Surrogate-model predictions

At the ML-predicted HSE level, Na on Si's site next to Nb on Si's site in alpha-quartz SiO2 [P3221] (remark: shallow levels aren't counted) shows a transition level above valence band (-1/-2) of 3.32 eV. At the ML-HSE level, a nearest-neighbor Ta_Hf–C_Hf pair in monoclinic HfO2 (remark: shallow levels aren't counted) shows a transition level above valence band (+1/-1) of 4.01 eV. According to surrogate HSE, a nearest-neighbor Te_O–Fe_Al pair in alpha-Al2O3 (remark: shallow levels aren't counted) has a transition level above valence band (+1/0) of 2.44 eV. According to estimated HSE, a nearest-neighbor Te_O–Sc_Zr pair in ordered Hf0.5Zr0.5O2 [Pc] (long-range-ordered alloy) (remark: shallow levels aren't counted) has a transition level above valence band (+3/+1) of 1.57 eV. According to ML-HSE, a nearest-neighbor Hf_Ga–Ag_Ga pair in zinc-blende GaSb [F-43m] (remark: shallow levels aren't counted) has a transition level above valence band (0/-1) of 0.1 eV. According to ML-HSE, a nearest-neighbor Li_i–H_i pair in 4H-SiC (remark: shallow levels aren't counted) has a transition level above valence band (+2/0) of 1.22 eV. According to ML-predicted HSE, a nearest-neighbor Sn_Zn–F_O pair in indium gallium zinc oxide InGaZnO4 [P2/m] (long-range-ordered alloy) (remark: shallow levels aren't counted) has a transition level above valence band (+3/+1) of 2.43 eV. At the estimated HSE level, Nb on Sc's site next to Si on Sc's site in cubic Sc2O3 [Ia-3] (remark: shallow levels aren't counted) shows a transition level above valence band (+2/+1) of 4.09 eV. According to ML-HSE, Zn on Ge's site next to interstitial Cl in rutile GeO2 [P42/mnm] (remark: shallow levels aren't counted) has a transition level above valence band (0/-1) of 1.29 eV. At the ML-estimated HSE level, a nearest-neighbor Hf_Ga–As_N pair in hexagonal GaN (remark: shallow levels aren't counted) shows a transition level above valence band (+2/+1) of 0.04 eV. According to ML-HSE, a nearest-neighbor N_i–Be_C pair in C [Fd-3m] (remark: shallow levels aren't counted) has a transition level above valence band (+1/0) of 1.46 eV. At the ML-HSE level, a nearest-neighbor Ge_In–Fe_In pair in bixbyite In2O3 (remark: shallow levels aren't counted) shows a transition level above valence band (+1/0) of 2.1 eV. At the surrogate HSE level, Hf on Ce's site next to Re on Ce's site in ceria (CeO2) [Fm-3m] (remark: shallow levels aren't counted) shows a transition level above valence band (0/-1) of 3.21 eV. According to surrogate HSE, a nearest-neighbor Si_i–Fe_Si pair in Si-I (remark: shallow levels aren't counted) has a transition level above valence band (0/-1) of 1.13 eV. According to ML-estimated HSE, Ag on Cu's site next to Y on Cu's site in Cu2O [Pn-3m] (remark: shallow levels aren't counted) has a transition level above valence band (+1/0) of 1.52 eV. At the ML-predicted HSE level, a nearest-neighbor C_i–Se_O pair in monoclinic Ga2O3 (remark: shallow levels aren't counted) shows a transition level above valence band (+2/+1) of 2.42 eV.